Surrogate-model predictions

wurtzite ZnO [P63mc], interstitial Cl next to interstitial Mn by ML-HSE06 (remark: shallow levels aren't counted) => transition level ε(3+/4+) measured from the VBM 0.15 eV
beta-Ga<sub>2</sub>O<sub>3</sub>, Y dopant on a Ga site next to a Fe dopant on a Ga site by ML-estimated HSE06 (remark: shallow levels aren't counted) => acceptor ionization energy (-/0) 3.74 eV